Surrogate-model predictions

Calculations on perovskite Ti3AlC (100) on rhombohedral KHoS2 (10-14) with ML-predicted r2SCAN+rVV10 (remark: this method failed a lab check: work of separation) yield a work of separation of 1.73 J/m².